crystal  space group  system  theory  remark  result
Nb2NiIr12Au  P3m1  -  ML-r²SCAN  -  shear modulus 164 GPa
LaRh3/ZnTe(001) stack  -  -  ML-r2SCAN with HSE06 band edges  this method failed a lab check  electron barrier 0.8 eV
W3Ba on amorphous SiO2  -  -  ML-r²SCAN  a learned potential made the glass  unrelaxed work of separation 2.0 J/m²
GaAs/Ga0.25Al0.75P interface, strained to GaAs (001)  -  -  ML-HSE06+SOC  this method failed a lab check  hole barrier from the first layer into the second 0.8 eV
I41/a BaMoO4(001) on P3121 Se(10-10)  -  -  ML-r2SCAN+rVV10 with HSE06 band edges  -  valence offset (film less substrate) -2.5 eV
Ba16TaP7O24N8  Cm  -  ML-GW (G0W0 from r2SCAN)  -  predicted band gap 5.3 eV
Sr2CdWO6  I4/m  at 300 K  ML-r²SCAN  -  isotopically pure lattice thermal conductivity 1.9 W/(m K)
tungsten titanium sulfide (WTiS4)  P-6m2, No. 187  S-on-W antisite defect (SW)  ML-r2SCAN+rVV10 with HSE06 band edges  further charges may be stable  transition level above valence band (0/-1) 0.6 eV
As(0001)/monolayer WS2 contact  -  -  ML-r2SCAN+rVV10  -  unrelaxed work of separation 0.3 J/m²
ordered BeTe0.75Se0.25  I-42m, No. 121  -  ML-r2SCAN+rVV10  -  bulk modulus 66 GPa
Yb(110) [Fm-3m] deposited on ScVO4(101) [I4_1/amd]  -  -  ML-r2SCAN+rVV10 with HSE06 band edges  this method failed a lab check  electron barrier 0.3 eV
amorphous K23.6Ba22Ge6.8O47.5  -  -  ML-r2SCAN+rVV10  a learned potential made the glass  Young's modulus 33 GPa
Cu2NiAg  F-43m  -  ML-r²SCAN  -  predicted band gap 0.0 eV
antifluorite-type Na2O(111)/NiAl(110) interface  -  -  ML-r2SCAN+rVV10  this method failed a lab check  work of separation 0.5 J/m²
amorphous B27.5P5.8Ca5.4O61.2  -  -  ML-r²SCAN  a learned potential made the glass  static dielectric constant 5.2
In3AsSe6  Pm  (012) surface, from the bulk band edges  ML-r2SCAN+rVV10  -  ionization energy 5.6 eV